Estimates from a network trained on simulations for possibly hypothetical materials (not first-principles results)

Calculations on Os(0001) on PdSi(111) (MnP structure) with ML-r2SCAN+rVV10 (remark: this method failed a lab check) yield an interface separation energy of 3.84 J/m^2.
Calculations on Ir (111)/Hf-terminated SrHfO3 (101) (orthorhombic perovskite type) with ML-r2SCAN+rVV10 (remark: this method failed a lab check) yield an interface separation energy of 1.58 J/m^2.
With ML-r2SCAN+rVV10, we obtain for CuAu(101) on ZrSiO4(100) (zircon structure) (remark: this method failed a lab check) an interface separation energy of 0.75 J/m^2.
Calculations on Hf (0001)/LiTaO3 (10−10) (lithium niobate type) with ML-r2SCAN+rVV10 (remark: this method failed a lab check) yield an interface separation energy of 2.33 J/m^2.